Surrogate-model predictions

HfZrO4 (Pc), B on Hf's site next to Mg on Hf's site, an ordered alloy by ML-estimated HSE06 (remark: shallow levels aren't counted) => (0/-) CTL above the VBM 1.27 eV
monoclinic HfO2 (P21/c), As on O's site next to N on O's site by ML-estimated HSE06 (remark: shallow levels aren't counted) => (8+/6+) CTL below the CBM 5.3 eV
wurtzite GaN (P63mc), In on Ga's site next to interstitial vanadium (V, which isn't a vacancy) by estimated HSE06 => binding energy E$_{b}$ (Fermi energy at the conduction band edge, > 0 is attractive) 0.18 eV
zinc oxide (ZnO), (Li$_{\mathrm{i}}$ + N$_{\mathrm{i}}$) complex by ML-predicted HSE06 => binding energy E$_{b}$ (Li$_{\mathrm{i}}^{+}$ + N$_{\mathrm{i}}^{+}$ → (Li$_{\mathrm{i}}$-N$_{\mathrm{i}}$)$^{2+}$, > 0 is attractive) -0.19 eV
SiC (P63mc), vanadium migration by the vacancy mechanism, 4H, on Si's site, paired with a vacancy of Si, charge 0 by estimated r2SCAN => migration barrier 4.95 eV
silicon (Si), (Al$_{\mathrm{Si}}$ + Cl$_{\mathrm{Si}}$) complex by ML-predicted HSE06 => binding energy E$_{b}$ (Al$_{\mathrm{Si}}^{-}$ + Cl$_{\mathrm{Si}}^{3+}$ → (Al$_{\mathrm{Si}}$-Cl$_{\mathrm{Si}}$)$^{2+}$, > 0 is attractive) 2.1 eV
theta-aluminum oxide (C2/m), (Ga$_{\mathrm{Al}}$ + Na$_{\mathrm{Al}}$) complex by surrogate HSE06 => binding energy E$_{b}$ (neutral defects, > 0 is attractive) 0.01 eV
Ga2O3 (C2/m), B migration by the interstitial mechanism, β-phase, charge +1 by surrogate HSE06 => migration barrier 1.31 eV
diamond-cubic Ge (Fd-3m), Zn on Ge's site next to interstitial Li by estimated HSE06 => binding energy E$_{b}$ (Fermi energy at the valence band edge, > 0 is attractive) 0.71 eV